Machine-learning estimates, not calculations

Formula & System & Functional & Remark & Result \\
\hline
Hf0.5Zr0.5O2 in hafnia's polar orthorhombic form, with Hf and Zr in alternate (001) planes & Ba on Zr's site next to C on Hf's site & ML-HSE06 & shallow levels aren't counted & -4/-6 ionization level above the VBM 5.32 eV \\
SiC & W_int^+4, 4H & ML-HSE06 & - & hopping barrier for long-range diffusion 2.44 eV \\